According to ML-r²SCAN+rVV10, a-Zn-Si-Ge-O-N (cation ratio Zn:Si:Ge = 50:45:5, N/(N+O) = 0.31) (remark: a learned potential made the glass) has a Young's modulus (Y) of 108 GPa.
According to ML-r²SCAN+rVV10, a-Sc–Si–Se (17 at.% Sc, 16 at.% Si and 67 at.% Se) (remark: a learned potential made the glass) has a Young's modulus (Y) of 20.9 GPa.
At the ML-r²SCAN+rVV10 level, a-BiTeGeOx (Bi:Te:Ge = 51:28:21) (remark: a learned potential made the glass) shows a Young's modulus (Y) of 46.9 GPa.
At the ML-r²SCAN+rVV10 level, a-SiBGePOx (Si:B:Ge:P = 43:30:20:7) (remark: a learned potential made the glass) shows a Young's modulus (Y) of 46.9 GPa.
According to ML-r²SCAN+rVV10, a-SnSiInGaOx (Sn:Si:In:Ga = 49:24:23:4) (remark: a learned potential made the glass) has a Young's modulus (Y) of 104 GPa.
According to ML-r²SCAN+rVV10, a-ZnZrAlSnOx (Zn:Zr:Al:Sn = 33:23:23:21) (remark: a learned potential made the glass) has a Young's modulus (Y) of 124 GPa.
At the ML-r²SCAN+rVV10 level, a-Ge–Si–Se (28 at.% Ge, 11 at.% Si and 61 at.% Se) (remark: a learned potential made the glass) shows a Young's modulus (Y) of 19.0 GPa.
According to ML-r²SCAN+rVV10, a-SiZnBaOx (Si:Zn:Ba = 73:15:12) (remark: a learned potential made the glass) has a Young's modulus (Y) of 58 GPa.
At the ML-r2SCAN meta-GGA level, amorphous Cu61Co30Ca9 (remark: a learned potential made the glass; the modulus is about 15% above a fully relaxed glass's) shows a Young's modulus (Y) of 84 GPa.
At the ML-r²SCAN+rVV10 level, a-Hf-Lu-Si-O-N (cation ratio Hf:Lu:Si = 47:32:21, N/(N+O) = 0.5) (remark: a learned potential made the glass) shows a Young's modulus (Y) of 144 GPa.
At the ML-r²SCAN+rVV10 level, amorphous zinc barium oxide (Ba/(Zn+Ba) = 0.47) (remark: a learned potential made the glass) shows a Young's modulus (Y) of 51.0 GPa.
According to ML-r²SCAN+rVV10, amorphous Y7S45Te48 (remark: a learned potential made the glass) has a Young's modulus (Y) of 19.7 GPa.
According to ML-r²SCAN+rVV10, amorphous Ta73Al27 oxide (remark: a learned potential made the glass) has a Young's modulus (Y) of 95 GPa.
According to ML-r²SCAN+rVV10, a-Ge–As–Sb–Se (7 at.% Ge, 15 at.% As, 18 at.% Sb and 60 at.% Se) (remark: a learned potential made the glass) has a Young's modulus (Y) of 16.6 GPa.
At the ML-r²SCAN+rVV10 level, a-Ge–Se–S (18 at.% Ge, 55 at.% Se and 27 at.% S) (remark: a learned potential made the glass) shows a Young's modulus (Y) of 11.8 GPa.
At the ML-r2SCAN meta-GGA level, amorphous Zr38Cu62 (remark: a learned potential made the glass; the modulus is about 15% above a fully relaxed glass's) shows a Young's modulus (Y) of 85 GPa.
At the ML-r²SCAN+rVV10 level, amorphous Ba44Ta28Ti18Ge10 oxide (remark: a learned potential made the glass) shows a Young's modulus (Y) of 58 GPa.
According to ML-r²SCAN+rVV10, amorphous Si63Ba19La18 oxynitride with 39% N (remark: a learned potential made the glass) has a Young's modulus (Y) of 86 GPa.
According to ML-r2SCAN meta-GGA, a-W–Co–N (66 at.% W, 30 at.% Co and 4 at.% N) (remark: a learned potential made the glass; the modulus is about 15% above a fully relaxed glass's) has a Young's modulus (Y) of 213 GPa.
According to ML-r2SCAN meta-GGA, amorphous Ni50Ti29B14Al7 (remark: a learned potential made the glass; the modulus is about 15% above a fully relaxed glass's) has a Young's modulus (Y) of 140 GPa.
At the ML-r²SCAN+rVV10 level, a-SbSe (atomic ratio Sb:Se = 25:75) (remark: a learned potential made the glass) shows a Young's modulus (Y) of 17.6 GPa.
At the ML-r²SCAN+rVV10 level, amorphous Si34La27B24Al15 oxynitride with 50% N (remark: a learned potential made the glass) shows a Young's modulus (Y) of 101 GPa.
According to ML-r2SCAN meta-GGA, Fe–Co–P metallic glass (42 at.% Fe, 34 at.% Co and 24 at.% P) (remark: a learned potential made the glass; the modulus is about 15% above a fully relaxed glass's) has a Young's modulus (Y) of 160 GPa.
According to ML-r²SCAN+rVV10, amorphous tellurium lead oxide (Pb/(Te+Pb) = 0.13) (remark: a learned potential made the glass) has a Young's modulus (Y) of 40.0 GPa.